Rough figures, taken from calculations and perturbed at random

approximate HSE06 predicts that the Y-on-Hf substitution directly beside an interstitial H atom in HfZrO4 in Pc (an ordered alloy) has a pair binding energy (Y_Hf(0) + H_i(+1) → Y_Hf–H_i(+1)) of 0.24 eV.
approximate HSE06 gives Re on Mo's site next to a vacancy of S in 2H-MoS2 (remark: the donor level of Re_Mo is probably too deep) a binding energy evaluated at mid-gap of 0.57 eV.
approximate HSE06 gives substitutional B on the N sublattice paired with Mg replacing a B atom in h-BN in P63/mmc a charge transition level (+2/+1) below the conduction band minimum of 3.71 eV.
approximate HSE06 predicts that C substituting for O and a single S atom replacing O side by side in quartz (SiO2) in P3221 (remark: C_O–S_O(-1) has rearranged away from the named sites; C_O–S_O(-2) has rearranged away from the named sites) has a transition level for -1/-2 relative to the VBM of 4.85 eV.
approximate HSE06 predicts that Mn in interstitial configuration in the +2 charge state in GeO2 (α-quartz, unpaired electrons: 5) has a migration barrier (along [0 0 1]) of 0.02 eV.
approximate HSE06 gives Na on Cd's site next to a vacancy of Te in zinc-blende CdTe in F-43m a binding energy (Fermi level at mid-gap) of 1.06 eV.
approximate HSE06 predicts that Ca at a site normally held by Zr directly beside the F_i defect in baddeleyite (ZrO2) (remark: Ca_Zr–F_i(-1) can rearrange into a lower defect; the host may rearrange around Ca_Zr–F_i(-1); Ca_Zr–F_i can rearrange into a lower defect) has a transition level above valence band (-1/-3) of 2.57 eV.
approximate r2SCAN predicts that the -1 state of Br_int in Cu2O (cuprite) (remark: The lowest form's or the saddle's largest moves, in the smaller cell and then in HSE06, add up to over 0.8 Å, so HSE06's value is less sure) has a rate-limiting migration barrier (in all three dimensions) of 0.41 eV.
approximate HSE06 gives a single C atom replacing Al and one Zr atom in place of a host Al atom on neighbouring sites in corundum (Al2O3) (remark: C_Al–Zr_Al(-4) has rearranged away from the named sites; the host may rearrange around C_Al–Zr_Al(-4); the host may rearrange around C_Al(-3)) a complex binding energy, C_Al(-3) + Zr_Al(-1) → C_Al–Zr_Al(-4) of 3.85 eV.
approximate r2SCAN gives diffusing Sb interstitials in charge state +1 in SiGe, ordered as zinc blende (the real alloy is random) (remark: In r2SCAN a form with the displaced host atom further from the guest, or the host further rearranged, lies up to 0.2 eV below the lowest compact form; In r2SCAN the search met a form with two or more host atoms on other elements' sites, 1.3 eV under the path's top) a hopping barrier for long-range diffusion (in all three dimensions) of 0.25 eV.
approximate HSE06 gives carbon substituting for sulfur next to a missing tungsten atom in tungstenite (WS2) in P63/mmc a binding energy (positive if they attract) (C_S(0) + v_W(-1) → C_S–v_W(-1)) of 1.18 eV.
approximate HSE06 gives N on interstitial sites in charge state 0 in ZnTe (zinc-blende, unpaired electrons: 1) (remark: The search reached its limit of time before it had tried every likely hop, so a lower path is likelier than usual) an activation energy for migration (in all three dimensions) of 0.95 eV.
approximate HSE06 gives substitutional nitrogen on the oxygen sublattice paired with silicon in place of one lanthanum atom in hexagonal La2O3 (remark: N_O–Si_La(+5) may not be converged; N_O(+4) may not be converged) a defect-pair binding energy for N_O(+4) + Si_La(+1) → N_O–Si_La(+5) of 1.11 eV.
approximate HSE06 predicts that the -1 state of P_As–V_As pair in GaAs (zinc-blende) has a migration barrier (in all three dimensions) of 2.5 eV.
approximate HSE06 gives a V_N vacancy in wurtzite GaN (remark: at or just beyond a band edge in HSE06) a transition level below conduction band (0/-1) of 0.07 eV.
approximate HSE06 predicts that P on the Si site paired with P replacing a Si atom in β-Si3N4 has a ε(+2/0) referenced to the valence band edge of 3.1 eV.